Estimated by a model fitted to DFT

Compound, Space group, Case, Theory, Migration barrier [eV]
aluminum arsenide, -, "As-vacancy-assisted migration of As-site Si, +2 charge state", ML-r²SCAN, 2.21
germanium dioxide, P3₁21, "migration of the Co interstitial, α-quartz, +3 charge state", estimated r²SCAN, 0.45
tin dioxide, P4₂/mnm, "migration of the Fe interstitial, rutile, +2 charge state", ML-estimated r²SCAN, 0.6
C, Fd-3m, "Bi migration by the interstitial mechanism, diamond-cubic, charge +3", ML-r²SCAN, 4.91
Cu2O, Pn-3m, "Hf migration by the interstitial mechanism, cuprite, charge +4", ML-predicted r²SCAN, 1.07
boron arsenide, F-43m, "migration of the Br interstitial, zinc-blende, -1 charge state", ML-estimated r²SCAN, 1.55
strontium titanate, I4/mcm, "migration of the As interstitial, tetragonal, -1 charge state", ML-predicted HSE, 1.15
hafnium oxide, Pca2₁, "O-vacancy-assisted migration of O-site P, polar orthorhombic, neutral", ML-predicted HSE, 2.24
zirconia, P4₂/nmc, "O-vacancy-assisted migration of O-site N, tetragonal, -1 charge state", estimated r²SCAN, 2.3
gallium phosphide, -, "migration of the I interstitial, -1 charge state", ML-predicted r²SCAN, 1
silica, P3₂21, "migration of the H interstitial, α-quartz, -1 charge state", ML-predicted r²SCAN, 0.74
SiC, P63mc, "N migration by the vacancy mechanism, 4H, on C's site, paired with a vacancy of C, charge 0", surrogate r²SCAN, 4.05
cadmium telluride, -, "migration of the Nb interstitial, +3 charge state", surrogate r²SCAN, 1.18
hafnium silicate, I4₁/amd, "migration of the N interstitial, zircon-type, -1 charge state", estimated r²SCAN, 1.22
alumina, R-3c, "migration of the P interstitial, corundum, +3 charge state", ML-HSE, 2.75
zinc selenide, -, "Se-vacancy-assisted migration of Se-site S, -2 charge state", ML-predicted HSE, 2.53